The following values are all machine-learning estimates of the named functional's results, rather than calculations or measurements. Some random noise has been added.

With exchange and correlation described by estimated HSE06, the binding energy E<sub>b</sub> (positive if bound) for neutral defects for the hydrogen-molybdenum pair (H<sub>Se</sub>–Mo<sub>Zn</sub>) in zinc-blende ZnSe (F-43m) is 1.46 eV.
In the estimated HSE06 description of the Na–C complex (Na_Sr–C_O) in tetragonal TiSrO₃, the binding energy of the complex (positive if bound) for neutral pair from neutral constituents is 0.1 eV.
With the estimated HSE06 functional, the E_bind (neutral pair from neutral constituents, energy released on pairing) for V_Hf-N_O in m-HfO2 works out to 2.6 eV.
The estimated HSE06 number for the association energy (neutral pair from neutral constituents, energy cost of separating the pair) of substitutional fluorine on the oxygen site next to substitutional barium on the beryllium site (FO–BaBe) in wurtzite beryllium monoxide (P63mc, No. 186) is 1.8 eV.
Q: What is the estimated HSE06 E$_{b}$ (> 0 is attractive) for neutral defects for the nickel–silver complex (NiGe–AgGe) in tetragonal GeO$_{2}$? A: about 0.3 eV.
According to estimated HSE06, the binding energy (positive if they attract) (between neutral defects) for a pair made of substitutional Ni on the Be site and substitutional F on the O site in wurtzite BeO (P6$_{3}$mc) equals 2.3 eV.
At the estimated HSE06 level, the binding energy (positive if they attract) (between neutral defects) for the Ag<sub>i</sub>–Bi<sub>Hf</sub> pair in hafnon (hafnium orthosilicate) is about 1.92 eV.
For the (As_Al + As_O) complex in alpha-alumina (R-3c), estimated HSE06 gives the binding energy (positive if they attract) (between neutral defects) as 5.93 eV.
With exchange and correlation described by estimated HSE06, the binding energy (positive if they attract) (between neutral defects) for interstitial F next to interstitial H in 2H-WSe2 (P63/mmc) is 1.54 eV.
The entry for a defect pair of Bi on the Te site and C on the Te site (Bi_Te–C_Te) in cubic zinc telluride records the estimated HSE06 pairing energy (isolated defects minus complex) for neutral defects as 0.03 eV.
We report the estimated HSE06 pairwise binding energy for one F atom in place of a host Mo atom in the first coordination shell of an adsorbed C atom in MoTe₂ monolayer (remark: all defects neutral) as 1.7 eV.
If you need the E_bind for neutral pair from neutral constituents (> 0 is attractive) for In_Zr-V_Hf in ordered Hf₀.₅Zr₀.₅O₂ (Pc, an ordered alloy), estimated HSE06 gives -0.1 eV.
Next is the nearest-neighbour pair of Te at a site normally held by S and the Ti-on-Mo substitution in MoS₂ monolayer, where estimated HSE06 puts the pair stabilization energy (energy saved by combining two neutral defects into a neutral complex) at 0.61 eV.
Entry for P on Si's site next to Se on O's site in ZrSiO4 (I41/amd): estimated HSE06 pair binding energy (neutral pair from neutral constituents, isolated defects minus complex) = about -0.1 eV.
With the estimated HSE06 functional, the pairing energy for neutral defects (energy cost of separating the pair) for the P_O–Ta_i pair in tetragonal stannous oxide works out to 0.84 eV.
